Surrogate-model predictions

- MoO₂(010) [P2₁/c] with a NbSb₂(10-1) [C2/m] overlayer: ML-estimated r2SCAN+rVV10 work of separation 0.7 J/m^2